Output of a DFT surrogate for known or invented materials:

ML-HSE06 run on Al8SiSn2CN8 [R3m] finished: optical permittivity ε_opt = 5.9
ML-HSE06, on the structure from r2SCAN run on Zn3Ti9O16 [P-4m2] finished: optical permittivity ε_opt = 5.5
ML-r2SCAN run on CdIn2Ag2GeSe7 [C2/c] finished: optical permittivity ε_opt = 7.7
ML-r2SCAN and r2SCAN+rVV10 run on SO2(NO3)2 [P2_1/c] finished: optical permittivity ε_opt = 2.5
ML-r2SCAN+U and HSE06 run on Ba4CoNbO8 [Cmmm] finished: optical permittivity ε_opt = 4.5
ML-r2SCAN run on Sc3AsSe3 [R3c] finished: electronic part of the relative permittivity at the r²SCAN level = 12
ML-HSE06 run on Fe5Re6H2O28 [C2/m] finished: optical permittivity ε_opt = 3.6
ML-r2SCAN run on BaLa2WO7 [P2_1/c] finished: electronic part of the relative permittivity at the r²SCAN level = 4.5
ML-HSE06 run on BaHgSiS4 [Ama2] finished: optical permittivity ε_opt = 4.9
ML-r2SCAN+U and HSE06 run on Sr3Sn2O7 [Cmc2_1] finished: optical permittivity ε_opt = 3.6
ML-HSE06 run on KCsS [Cmcm] finished: optical permittivity ε_opt = 3.2
ML-r2SCAN run on lanthanum heptatantalate (LaTa7O19) [P-6c2] finished: optical permittivity ε_opt = 5.1
ML-r2SCAN run on RuSbS [P2_1/c] finished: optical permittivity ε_opt = 19
ML-r2SCAN run on SrHgO2 [R-3m] finished: electronic part of the relative permittivity at the r²SCAN level = 3.5
ML-r2SCAN and HSE06 run on Cr2TiO8 [C2/c] finished: optical permittivity ε_opt = 4.2
ML-r2SCAN run on Ga4As2O9 [Pbam] finished: optical permittivity ε_opt = 3.7
ML-r2SCAN run on Rb7CaTiGe2Br17 [Cc] finished: electronic part of the relative permittivity at the r²SCAN level = 3.4
ML-HSE06 run on Ca2InAlS5 [Cmc21] finished: optical permittivity ε_opt = 5.4
ML-r2SCAN run on LiTmC [P6_3/mmc] finished: electronic part of the relative permittivity at the r²SCAN level = 13
ML-r2SCAN run on AgSeF5 [P3m1] finished: optical permittivity ε_opt = 2.5
ML-HSE06 run on DyICl2 [C2/m] finished: optical permittivity ε_opt = 3.2
ML-r2SCAN run on AgHg2TePRuO9 [P-1] finished: electronic part of the relative permittivity at the r²SCAN level = 5.5
ML-HSE06 run on Bi12RuO20 [C2] finished: optical permittivity ε_opt = 5.6
ML-r2SCAN run on Ce6Mn3Se4S8 [P2_1] finished: electronic part of the relative permittivity at the r²SCAN level = 7.6
ML-HSE06, on the structure from r2SCAN run on lanthanum disilicate (La2Si2O7) [C2/m] finished: HSE06 electronic dielectric constant = 3.0
ML-r2SCAN run on NaLiBeF4 [P-1] finished: optical permittivity ε_opt = 1.9
ML-HSE06 run on Ag2CdZn3Ga2Se8 [P1] finished: optical permittivity ε_opt = 6.4
ML-HSE06 run on ZnGa2TeSe3 [P1] finished: optical permittivity ε_opt = 7.0
ML-HSE06 run on Sr2H2S2BrCl [C2/m] finished: optical permittivity ε_opt = 3.1
ML-r2SCAN run on Li2MnCrO4 [P1] finished: optical permittivity ε_opt = 5.0
ML-HSE06 run on PbV2(P2O7)2 [P-1] finished: optical permittivity ε_opt = 3.1
ML-r2SCAN run on Na4Al2TaAsO10 [Pm] finished: electronic part of the relative permittivity at the r²SCAN level = 3.3